Surrogate-model predictions

* sapphire (Al2O3), (P_Al–Vac_O) defect complex: ML-predicted HSE06 hybrid DFT Eb for Fermi energy at the conduction band edge (energy released on pairing) 2.12 eV
* beta-Si3N4, (C_N–Cr_i) defect complex: ML-predicted HSE06 hybrid DFT (remark: shallow levels aren't counted) E(1+/0) - E_VBM 2.59 eV
* wurtzite GaN (P63mc), interstitial Fe next to interstitial Ni: ML-HSE06 hybrid DFT Eb for neutral pair from neutral constituents (energy released on pairing) 0.41 eV
* β-SiC, (Ni_Si–P_Si) defect complex: ML-HSE06 hybrid DFT (remark: shallow levels aren't counted) E_CBM - E(1+/0) 1.73 eV
* diamond (C), (Se_C–H_i) defect complex: ML-estimated HSE06 hybrid DFT (remark: shallow levels aren't counted) E(1+/0) - E_VBM 4.23 eV
* zinc-blende GaAs (F-43m), As on Ga's site next to interstitial Li: estimated HSE06 hybrid DFT (remark: shallow levels aren't counted) E_CBM - E(3+/2+) 1.27 eV
* monoclinic HfO2 (#14), (As_Hf–N_O) defect complex: ML-predicted HSE06 hybrid DFT (remark: shallow levels aren't counted) E(6+/5+) - E_VBM 0.27 eV
* zircon-type HfSiO4, interstitial titanium (Ti_i) diffusion, triply positive: ML-predicted HSE06 hybrid DFT migration barrier 0.67 eV
* ordered zincblende SiGe, interstitial phosphorus (P_i) diffusion, net charge 0: estimated r2SCAN meta-GGA migration barrier 0.64 eV
* SnO2 (P42/mnm), Fe migration by the interstitial mechanism, rutile, charge +1: surrogate r2SCAN meta-GGA migration barrier 0.25 eV
* α-quartz SiO2, interstitial hydrogen (H_i) diffusion, singly negative: estimated r2SCAN meta-GGA migration barrier 0.75 eV
* AlN, (Vac_N–Vac_N) defect complex: ML-predicted HSE06 hybrid DFT (remark: shallow levels aren't counted) E(1−/2−) - E_VBM 5.06 eV
* monoclinic ZrO2, interstitial niobium (Nb_i) diffusion, net charge +5: ML-r2SCAN meta-GGA migration barrier 2.14 eV
* 2H-WSe2 (P63/mmc), interstitial C next to interstitial H: ML-HSE06 hybrid DFT Eb for Fermi energy at the conduction band edge (energy released on pairing) 2.04 eV
* ZnO, (C_O–F_O) defect complex: estimated HSE06 hybrid DFT Eb for neutral pair from neutral constituents (energy released on pairing) 1.13 eV
* rhombohedral LaAlO3 (#167), (Ta_Al–Fe_i) defect complex: estimated HSE06 hybrid DFT (remark: shallow levels aren't counted) E(5+/4+) - E_VBM 0.97 eV